Approximate values from a learned model for known or invented materials (not simulated directly):

- monoclinic lanthanum scandium bismuth oxide LaSc$_8$Bi$_7$O$_{24}$ (P2$_1$/c): ML-GGA-PBEsol shear modulus 61 GPa
- Be2SnSiAs4 (I-4), Al on Sn's site: ML-r2SCAN with HSE06 band edges (remark: further charges may be stable) transition level above valence band (0/-1) 0.0 eV
- Eu3P6O6N8 (P-3): ML-r2SCAN0 energy of formation -1.8 eV/atom
- monoclinic ordered GeSe$_{1.5}$S$_{0.5}$ (P2): ML-HSE estimated band gap 2.2 eV
- orthorhombic La$_2$Ti$_4$Ag$_2$Te$_9$S$_3$ (Cmc2$_1$): ML-r²SCAN estimated band gap 0.0 eV
- tetragonal sodium lithium manganese arsenide NaLi$_2$Mn$_3$As$_3$ (001) surface (P4/nmm): ML-r²SCAN surface energy 0.3 J/m2
- amorphous Zr–Si–Hf–Y–O (12.5 at.% Zr, 10.5 at.% Si, 7.5 at.% Hf, 3.4 at.% Y and 66.1 at.% O): ML-r2SCAN+rVV10 (remark: a learned potential made the glass) Young's modulus 110 GPa
- orthorhombic Ag$_3$NbTe$_2$Se$_2$ (110) surface (Cmm2): ML-r2SCAN+rVV10 ionization energy 4.5 eV
- amorphous Te43Nb27Bi21Ta9 oxide: ML-r2SCAN+rVV10 (remark: a learned potential made the glass) density 6.1 g/cm³
- PbMo2S4 (P-1): ML-r²SCAN mean electron mass 0.8 m_e
- Na(110) on CdF2(110) (fluorite structure): ML-r2SCAN+rVV10 with HSE06 band edges electron barrier -0.2 eV
- cubic HfO$_2$(111)/cubic Ge(110) heterojunction: ML-r2SCAN+rVV10 with HSE06 band edges valence offset (film less substrate) -3.6 eV
- tetragonal titanium ruthenium oxide Ti$_3$Ru$_2$O$_{10}$ (P4$_2$/mnm): ML-r2SCAN+U mean electron mass 2.8 m_e
- rhombohedral NaInSe$_2$(01$\bar{1}$2) covered by tetragonal Bi$_2$O$_2$Te(112), fit 3: ML-r2SCAN+rVV10 (remark: this method failed a lab check) work of separation 0.4 J/m²
- K2ZnBr4 (P21/m): ML-r2SCAN+U+rVV10 hole mass 1.6 m_e
- junction between Ba$_x$Ca$_{1-x}$ZrO$_3$ (x = 0.5) and BaSnO$_3$, coherently strained to (001)-oriented Ca$_{0.5}$Pb$_{0.5}$HfO$_3$: an ML model of a dielectric-dependent hybrid with spin–orbit coupling (remark: this method failed a lab check) hole barrier from the first layer into the second 0.1 eV
- amorphous GeAsTeSe (atomic ratio Ge:As:Te:Se = 18:27:44:11): an ML model of a learned potential density 5.0 g/cm³
- monolayer ZrS3 on Zn(0001): ML-r2SCAN+rVV10 unrelaxed work of separation 0.4 J/m²
- Mg2Au on Si(110): ML-r²SCAN interface energy 0.9 J/m²
- amorphous Si–Al–Sc–O–N (30.1 at.% Si, 4.9 at.% Al, 3 at.% Sc, 41.5 at.% O and 20.4 at.% N): ML-r²SCAN (remark: a learned potential made the glass) estimated gap with tail states 3.2 eV
- orthorhombic Ho$_2$Ga$_4$FeNiO$_{11}$ (Pccm): ML-r2SCAN+U bulk modulus 176 GPa
- tetragonal barium gold fluoride BaAu$_2$F$_8$ (I422): ML-r²SCAN hole mass 7 m_e
- triclinic CuPSe$_4$ (P$\bar{1}$): ML-HSE estimated band gap 1.1 eV
- trigonal Hf$_8$Mn$_3$VPt$_4$ intermetallic (P$\bar{3}$m1): ML-GGA-PBEsol bulk modulus 185 GPa